# Surrogate-model predictions for known or invented materials (not calculations)

monoclinic Mn<sub>2</sub>Pd<sub>2</sub>Au intermetallic in #12, (310) surface plane | ML-r2SCAN meta-GGA | work function: 4.5 eV
tetragonal LiPd<sub>2</sub>Mg intermetallic in #123, (111) surface plane | ML-r2SCAN meta-GGA | work function: 4.0 eV
rhombohedral Mg<sub>6</sub>Zn<sub>2</sub>NiPd<sub>2</sub> intermetallic in #146, (02-21) surface plane | ML-r2SCAN meta-GGA | work function: 3.7 eV
Fe2SiAsTe2 in P-4m2, (112) surface | ML-r2SCAN meta-GGA | work function: 4.8 eV